We used a machine-learned model to estimate what the named method would give for every value below; these are not calculations or measurements. Some random noise has been added.

The ML-estimated HSE06 number for the binding energy of the 1NN complex of N at a site normally held by Se with an added Cl atom on top of the layer in 1L-WSe2 (remark: all defects neutral) is about 1.2 eV.
For reference, the ML-estimated HSE06 complex binding energy (energy cost of separating the pair) for neutral pair from neutral constituents for the Cl_{O}-W_{i} complex in monoclinic gallium oxide is -1.2 eV.
Using ML-estimated HSE06, we find that the binding energy (isolated defects minus complex) for neutral pair from neutral constituents for the Sc_i-Au_i associate in indium phosphide InP is 1.2 eV.
The ML-estimated HSE06 data give the binding energy Eb (energy cost of separating the pair) for neutral defects for the Alᵢ-Nᵢ associate in ferroelectric orthorhombic HfO₂ as 4.1 eV.
ML-estimated HSE06 | F on S's site next to interstitial Ti in 2H-MoS2 (P63/mmc) | binding energy (positive if they attract) (between neutral defects) | 2.01 eV
The ML-estimated HSE06 result for the binding energy (positive if they attract) (between neutral defects) of the Ru_i-Cu_W associate in 2H-tungsten(IV) sulfide is 3.8 eV.
At the ML-estimated HSE06 level, the binding energy of the complex for neutral defects (energy cost of separating the pair) for the In_Si-V_N associate in β-silicon nitride (P6_3/m) is about 5.57 eV.
The binding energy (positive if they attract) (between neutral defects) that ML-estimated HSE06 assigns to a vacancy of P next to As on P's site in zinc-blende InP (F-43m) is about 0.28 eV.
The ML-estimated HSE06 prediction for the E<sub>bind</sub> (energy released on pairing) for neutral defects of the Nb–Y complex (NbMg–YMg) in MgO (#225) is about 1.76 eV.
Question: For the Al-Co pair (Al_{Y}–Co_{i}) in cubic Y2O3 (Ia-3), what is the binding energy (positive if they attract) (between neutral defects) in ML-estimated HSE06? Answer: 1.8 eV.
[ML-estimated HSE06] The pair binding energy (positive means attraction) for neutral pair from neutral constituents for Se on Te's site next to interstitial O in zinc-blende CdTe (F-43m) is 0.2 eV.
Estimated Eb (energy cost of separating the pair) for neutral pair from neutral constituents for the P_O–Cl_O complex in rutile TiO2 (ML-estimated HSE06): about 1.4 eV.
The ML-estimated HSE06 number for the binding energy of 1L-WS2 containing a single S adatom and the F-on-S substitution as nearest neighbours (remark: all defects neutral) is 2.63 eV.
Note on a tellurium substitutional neighboring interstitial hafnium in cubic diamond (carbon): Eb (energy released on pairing) for neutral pair from neutral constituents with ML-estimated HSE06 is 1.22 eV.
Within the ML-estimated HSE06 approximation, the binding energy (positive if they attract) (between neutral defects) for the complex formed by a silicon substitutional on oxygen and a vanadium substitutional on tin in cassiterite (tin dioxide) takes the value about 1.0 eV.
In the ML-estimated HSE06 description of Cr on Zn's site next to Ru on Zn's site in zinc-blende ZnS (F-43m), the binding energy (positive if they attract) (between neutral defects) is 1.51 eV.
